Approximate values: calculated results with some random noise added.

In this work, the activation energy of diffusion for the magnesium–vacancy pair moving on the niobium sublattice in bcc Nb (Im-3m, cubic) at the approximate r2SCAN level is about 2.31 eV.
For the Ru(10-11)/1L HfS2 junction, the unrelaxed work of separation at the approximate r2SCAN+rVV10 level of theory is 1.6 J/m².
In the case of C on Si's site next to interstitial O in 4H-SiC (P63mc) (remark: C_Si–O_i can rearrange into a lower defect), the binding energy (positive if they attract) (between neutral defects) from approximate HSE06 is 1.0 eV.
Our approximate r2SCAN estimate of the transition level above valence band (+1/-1) for the hydrogen–oxygen complex (H_i–O_i) in hexagonal La2O3 (P-3m1, trigonal) is 1.37 eV.
Approximate r2SCAN | interstitial fluorine (F_i) diffusion in rutile TiO2 (P42/mnm, tetragonal, charge state +1) (remark: At the highest saddle the closed shell isn't the lowest electronic state) | upper bound on the migration barrier (in all three dimensions) | 2.62 eV
The approximate r2SCAN prediction for the binding energy (positive if they attract) (Cl_S(0) + H_i(-1) → Cl_S–H_i(-1)) of the chlorine–hydrogen complex (Cl_S–H_i) in molybdenite (MoS2) (P63/mmc, hexagonal) is about 0.31 eV.
Approximate HSE06 metastable transition level below conduction band (+1/0) for the carbon–magnesium complex (CO–MgHf) in ferroelectric orthorhombic HfO2: 2.56 eV.
Here the segregation energy (from the interior of GaAs) for cadmium substituted for aluminum or gallium at the interface between AlAs and the GaAs(001) substrate (1.56×10¹⁴ atoms/cm²) is given by approximate r2SCAN as 0.0 eV.
At the approximate r2SCAN level, the shift of the band offsets (Al0.5Ga0.5As less GaAs) for substitutional P on the As site at the Al0.5Ga0.5As/GaAs(001) interface (0.78×10¹⁴ atoms/cm²) is about -0.02 eV.
Q: What is the approximate HSE06 transition level below conduction band (-1/-3) for the nitrogen–vacancy complex (NO–VO) in ferroelectric orthorhombic HfO2 (remark: a level of N_O–v_O may be missing)? A: about 0.63 eV.
In the approximate HSE06 description of N on As's site next to Te on As's site in zinc-blende GaAs (F-43m) (remark: the host may rearrange around N_As–Te_As(-1); at or just beyond a band edge in HSE06), the transition level above valence band (+1/-1) is about 1.21 eV.
The table lists the approximate HSE06 + SOC shift of the electron barrier for the C-for-Si substitution in layer 1 of a-Ti0.50Si0.50/Si interface sample 13 (site 4, NN: 3 Ti + 3 Si) as 0.25 eV.
For the nitrogen–oxygen complex (NP–OP) in ZB InP, we find the approximate HSE06 binding energy (positive if they attract) (between neutral defects) to be -0.10 eV.
Here the metastable transition level above valence band (+5/+4) for the nitrogen–silicon complex (NO–SiLa) in hexagonal La2O3 (remark: N_O–Si_La(+5) may not be converged) is given by approximate HSE06 as about 1.94 eV.
Within the approximate HSE06 approximation, the segregation energy (from the interior of Si0.75Ge0.25) for interstitial O at the Si0.75Ge0.25/Si(110) interface (1.19×10¹⁴ atoms/cm²) (remark: the alloy is an ordered stand-in) takes the value about 0.03 eV.
